Machine-learning estimates, not calculations

Crystal  Functional  Remark  Interfacial work of separation [J m⁻²]
rock-salt ThSe(100)/fcc Ni(110)  surrogate r2SCAN+rVV10  -  3
AgMg(110) on top of Nb$_{2}$O$_{5}$(110)  surrogate r2SCAN+rVV10  this method failed a lab check: a work of adhesion's change between two substrates  1.4
P63/mmc Ti(10-11) on R-3m Ti5Al2C3(0001)  surrogate r2SCAN+rVV10  -  4.1
cubic LaSn$_{3}$(100)/orthorhombic TiSi(001)  surrogate r2SCAN+rVV10  -  1.9
cubic BaZrO$_{3}$(110)/orthorhombic SnS(100)  surrogate r2SCAN+rVV10  -  0.5
cubic ScAs(100)/cubic ZnS(110)  surrogate r2SCAN+rVV10  this method failed a lab check: work of separation  0.4
Pm-3m LuMg(110) on P-6m2 ZrTe(10-10)  surrogate r2SCAN+rVV10  -  1.6
Cd(0001) on top of YPO$_{4}$(100)  surrogate r2SCAN+rVV10  this method failed a lab check: a work of adhesion's change between two substrates  0.4
rhombohedral B$_{6}$P(01$\bar{1}$2)/orthorhombic CaNb$_{2}$O$_{4}$(010)  surrogate r2SCAN+rVV10  -  1.3
P63/mmc Ti3SiC2(0001) on Fm-3m MgSe(100)  surrogate r2SCAN+rVV10  this method failed a lab check: work of separation  2.1
Pmmn Ag3Sn(001) on Cmce LaOS(110)  surrogate r2SCAN+rVV10  this method failed a lab check: work of separation  0.7
MoSi2-type TaNi$_{2}$(001)/tetragonal Nb$_{5}$Si$_{3}$(100)  surrogate r2SCAN+rVV10  -  4.5
orthorhombic Co$_{2}$Si(100)/cubic LaMg(100)  surrogate r2SCAN+rVV10  -  3.8
P-421c Pd4S(110) on R3c BiAlO3(11-20)  surrogate r2SCAN+rVV10  this method failed a lab check: work of separation  1.8
P-3m1 NiTe2(0001) on Fm-3m PtSn2(111)  surrogate r2SCAN+rVV10  -  0.7
Fm-3m Rh(111) on P63/mmc Ti2GaN(0001)  surrogate r2SCAN+rVV10  -  6.3